Machine-learning estimates for real and hypothetical materials (not first-principles results).

With ML-r²SCAN+D3, we obtain for a-Ga₀.₄₉Sb₀.₁₈Te₀.₂₇Se₀.₀₆ (remark: a learned potential made the glass) a formation energy E_f of -0.23 eV per atom.
Calculations on C₁₃H₉NO₄ in P1̄, No. 2 with ML-r²SCAN+rVV10 (remark: without LO-TO splitting) yield a highest phonon wavenumber at q = 0 (without LO–TO splitting) of 3209 cm⁻¹.
With an ML model of the study of adsorption in HSE06+D4 (starting from r²SCAN's structures), we obtain for Mg1 O8 Re1 Sb1 Sn1 Zn1 (110) in P2₁2₁2₁, No. 19 a ΔE_ads(OH) at the HSE06-D4 level of -0.36 eV.
With ML-r²SCAN+rVV10, we obtain for C₁₆H₁₃N₃Sc in Pc, No. 7 a hole effective mass of 6.9 m_0.
With ML-HSEsol, we obtain for In3 Li2 Mg1 Pd2 Ti3 in Imm2, No. 44 a predicted band gap of 0.57 eV.
Calculations on ordered Mg₀.₂₅Cd₀.₂₅Zn₀.₅Se (001) in I4̄2m, No. 121 (from the bulk band edges) with ML-HSE06 yield a VBM depth below vacuum of 6.25 eV.
With ML-r²SCAN, we obtain for Ba2 Cl1 Sb1 (0001) in R3̄m, No. 166 a VBM depth below vacuum of 3.57 eV.
Calculations on Ag2 La4 N1 in I4/mmm, No. 139 with ML-HSE06 yield a predicted band gap of 0.00 eV.
Calculations on Br9 Cs3 Li1 Pu2 in P3̄m1, No. 164 with ML-HSE06 yield a predicted band gap of 0.00 eV.
Calculations on a Se vacancy in Ag2 Al1 B1 Se4 in I4̄, No. 82 with ML-r²SCAN+rVV10 with HSE06 band edges (remark: further charges may be stable) yield a (-/0) CTL above the VBM of 1.76 eV.
Calculations on ordered Be₂Zn₁.₅Cd₁.₅Sn₂Te₇ in Cmme, No. 67 with ML-r²SCAN yield an electronic dielectric permittivity ε_el (r2SCAN meta-GGA) of 10.6.
With ML-r²SCAN+rVV10 with HSE06 band edges, we obtain for a Nb atom occupying an As lattice site in Al1 As2 in Pbam, No. 55 (in the growth that favours it most) (remark: further charges may be stable) a formation energy for E_F in the middle of the band gap of 3.89 eV.